# ML estimates for known or invented materials

BaGeGa2Se6 (P1) | ML-DFT-r2SCAN | static dielectric constant 14.2
Sn2ZnLi2Te4 (R-3m) | ML-r2SCAN+rVV10 | static dielectric constant 66
CuCsGeTe3 (C222_1) | ML-r2SCAN and r2SCAN+rVV10 | static dielectric constant 11.3
Cu2YGdO4 (P-3m1) | ML-r2SCAN+U and HSE06 | static dielectric constant 10.4
Ra2BaH4F2 (Pnma) | ML-DFT-r2SCAN | static dielectric constant 11.2
BiAlFe2Zr2 (I-42d) | ML-DFT-r2SCAN | static dielectric constant 36.0
ZnY2Ce2SrS8 (P-1) | ML-r2SCAN and HSE06 | static dielectric constant 15.3
RbNdS2O8 (P-1) | ML-DFT-r2SCAN | static dielectric constant 7.7